# Neural-network predictions for materials that may not exist (not first-principles results)

Formula  Space group  Case  Theory  Remark  Result
a-SnWPMgOx (Sn:W:P:Mg = 48:22:15:15)  -  -  ML-r2SCAN  a learned potential made the glass  static dielectric constant 11.3
thoria  Pbca  O vacancy diffusion, ion charge: -2, path: the easiest  ML-HSE06 on a learned potential's paths  -  migration energy 0.53 eV
W–Nb–Mo amorphous alloy (39 at.% W, 34 at.% Nb and 27 at.% Mo)  -  -  ML-r2SCAN  a learned potential made the glass  volumetric mass density 12.71 g/cm³
YScCu  Pnma  -  ML-r2SCAN  -  G 26.7 GPa
Ti2Ta2O9  C2/m  -  ML-r²SCANh  -  low-frequency dielectric constant 33.0
hexagonal Zr5Al3C (10-10)/orthorhombic Cu3AsS4 (010) contact  -  -  ML-r²SCAN+rVV10 with HSE06 band edges  this method failed a lab check  Φ_Bn 0.38 eV
AgGaS2  Pna21  interstitial S  ML-HSE06  further charges may be stable  donor level (0/+) above E_v 0.49 eV
Si3P4  I-42m  -  ML-r²SCAN and r²SCAN+rVV10  -  electronic part of the relative permittivity (ε_el) 11.3
Ca5Zn4O9  P-3m1  -  ML-r2SCAN  -  bulk modulus K 122 GPa
Li4YBeSb3  R3m  -  ML-HSE06 with spin-orbit coupling where it matters, over all directions  -  electron effective mass 0.39 m_e
Rb2InSb6S12  P-1  -  ML-HSE06  -  electronic part of the relative permittivity (ε_el) 6.98
a-Si-Ca-O-N (cation ratio Si:Ca = 75:25, N/(N+O) = 0.7)  -  -  ML-r²SCAN+rVV10  a learned potential made the glass  energy of formation from the elements -1.75 eV/atom
cesium lithium chromate  P2_1/c  (001) surface, from the bulk band edges  ML-HSE06  -  ionization potential (IP) 7.18 eV
D03 LaMg3 (111)/BaAs2O6 (10-11) [P-31m] stack  -  -  ML-r²SCAN+rVV10  this method failed a lab check  ideal work of separation 3.49 J/m²
YNiIr  P4_322  -  ML-r2SCAN  -  room-temperature resistivity 54 μΩ-cm
Sr2ZnAsP  I4/mmm  (112) surface  ML-r²SCAN+rVV10  -  ionization potential (IP) 3.18 eV
Li2TcO3(TeO3)  P2_1/c  evaluated at temperature T = 300 K  ML-r2SCAN  -  κ_lat without phonon-isotope scattering 2.82 W m-1 K-1
InP0.5625Sb0.4375/Al0.875Ga0.125As0.6875Sb0.3125 on GaSb(001)  -  -  ML-HSE06 + spin-orbit coupling  this method failed a lab check  CBO (Al0.875Ga0.125As0.6875Sb0.3125 relative to InP0.5625Sb0.4375) 0.48 eV
Gd2AlO3ClF2  P4/nmm  (001) surface  ML-r²SCAN+rVV10  -  ionization potential (IP) 7.92 eV
TiV4Ge3P16  Pmmm  -  ML-r2SCAN  -  bare plasma frequency ω_pl 1.73 eV
Hg0.6875Zn0.3125Se0.125Te0.875–Mg0.5Cd0.5Te heterointerface, strained to CdTe (001)  -  -  ML-HSE06 + spin-orbit coupling  this method failed a lab check  CBO (Cd0.5Mg0.5Te relative to Hg0.6875Zn0.3125Se0.125Te0.875) 1.29 eV
Sr6ZnIn5  Cmmm  -  ML-r2SCAN  -  bare plasma frequency ω_pl 4.37 eV
YIr2P2  P4/nmm  -  ML-r2SCAN  -  bare plasma frequency ω_pl 3.67 eV
C12H10CdN2O4  I4122  (411) surface, from the bulk band edges  ML-HSE06  -  ionization potential (IP) 6.77 eV